ML-DFT (r2SCAN) gives La6Ir2C in P21/c a bulk modulus of 46.6 GPa.

ML-DFT (r2SCAN) predicts that Y₂GaTe in No. 63 has a bulk modulus of 66 GPa.